{"compound": "IrPSe", "space_group": "Pca21, No. 29", "method": "ML-r2SCAN", "bulk modulus B [GPa]": 182}
{"compound": "NbCuSi", "space_group": "P4/mmm, No. 123", "method": "ML-r2SCAN", "transport spin polarization Pt [%]": -1}
{"compound": "K6Na3InSb4(0001) slab", "space_group": "P63/mmc, No. 194", "system": "from the bulk band edges", "method": "ML-HSE06", "electron affinity [eV]": 1.56}
{"compound": "K5Er4Si4O16F", "space_group": "I-4, No. 82", "method": "ML-r2SCAN", "zone-center wavenumber νLO of the highest longitudinal mode [cm-1]": 1032}
{"compound": "PdZr6Si2", "space_group": "P-62m, No. 189", "method": "ML-r2SCAN", "interband ε2 at 5 eV": 9.6}
{"compound": "Hf7H12As2O3", "space_group": "P-1, No. 2", "method": "ML-r2SCAN+rVV10", "Poisson's ratio ν": 0.283}
{"compound": "Ti2V3Cr3", "space_group": "Immm, No. 71", "method": "ML-r2SCAN", "bandwidth of hyperbolic dispersion [eV]": 0.000}
{"compound": "Cmce CoGe2(110) on F-43m BAs(110)", "method": "ML-r2SCAN+rVV10 with HSE06 band edges", "remark": "this method failed a lab check", "ΦBp [eV]": 0.37}
{"compound": "ZrRh4In3", "space_group": "R-3m", "method": "ML-r2SCAN", "elastic constant C12 [GPa]": 139}
{"compound": "Cd4Br7F", "space_group": "P1", "method": "ML-r2SCAN+U+rVV10 and HSE06", "frequency of the most intense IR-active phonon [cm-1]": 284}
{"compound": "Ag5VSe4Br2", "space_group": "Amm2", "method": "ML-r2SCAN", "electron effective mass me* along the c direction [m0]": 1.03}
{"compound": "P63/mmc AlTi4N3(0001) on R-3m CdCN2(01-12)", "method": "ML-r2SCAN+rVV10 with HSE06 band edges", "remark": "this method failed a lab check", "ΦBp [eV]": 2.15}